Estimated by a model fitted to DFT

| Compound | Method | Remark | Result |
|---|---|---|---|
| Pnnm Pd2B(010) on Cmce CoGe2(201) | ML-predicted r²SCAN+rVV10 | - | interface separation energy 2.4 J m⁻² |
| Pm-3m Ti3AlN(110) on Pm-3m PrMg(100) | ML-predicted r²SCAN+rVV10 | - | interface separation energy 2.8 J m⁻² |
| orthorhombic SrCaGe(100) covered by tetragonal TaTe4(100) | ML-predicted r²SCAN+rVV10 | this method failed a lab check: work of separation | interface separation energy 1.5 J m⁻² |
| rhombohedral Sr3P2O8(01-12) covered by hexagonal Hf(0001) | ML-predicted r²SCAN+rVV10 | this method failed a lab check: work of separation | interface separation energy 1.5 J m⁻² |
| P-31c Ti3O(10-10) on P63/mmc InSe(0001) | ML-predicted r²SCAN+rVV10 | this method failed a lab check: work of separation | interface separation energy 2 J m⁻² |
| cubic MgSe2(110) covered by PbFCl-type BaHCl(001) | ML-predicted r²SCAN+rVV10 | - | interface separation energy 0.4 J m⁻² |
| rhombohedral CuInO2(11-20) covered by hcp Lu(10-10) | ML-predicted r²SCAN+rVV10 | this method failed a lab check: work of separation | interface separation energy 3.6 J m⁻² |
| hexagonal Pr(0001) covered by tetragonal TiAl3(001) | ML-predicted r²SCAN+rVV10 | - | interface separation energy 2.6 J m⁻² |
| P6/mmm LaGa2(0001) on R-3m B(10-11) | ML-predicted r²SCAN+rVV10 | this method failed a lab check: work of separation | interface separation energy 3.1 J m⁻² |
| Ru(0001) on MoN(10−11) (δ-MoN structure) | ML-predicted r²SCAN+rVV10 | this method has passed no lab check, and failed one on pairs that react | work of interfacial separation per unit area 4 J m⁻² |
| Im-3m Mo(100) on P-4m2 AlGaAs2(112) [zincblende (110)] | ML-predicted r²SCAN+rVV10 | this method failed a lab check: work of separation | interface separation energy 3.3 J m⁻² |
| hexagonal ScB2(10-11) covered by tetragonal Ti5Te4(110) | ML-predicted r²SCAN+rVV10 | - | interface separation energy 1.3 J m⁻² |
| tetragonal Ba3In2O6(001) covered by tetragonal Nb4N5(100) | ML-predicted r²SCAN+rVV10 | this method failed a lab check: work of separation | interface separation energy 1.7 J m⁻² |
| cubic NiMnSb(110) covered by cubic VN(100) | ML-predicted r²SCAN+rVV10 | - | interface separation energy 1.9 J m⁻² |
| tetragonal NiSi3P4(100) covered by orthorhombic GeAsSe(001) | ML-predicted r²SCAN+rVV10 | - | interface separation energy 0.2 J m⁻² |
| α-Cr2O3(01-12) covered by rhombohedral MgB9N(0001) | ML-predicted r²SCAN+rVV10 | - | interface separation energy 2.2 J m⁻² |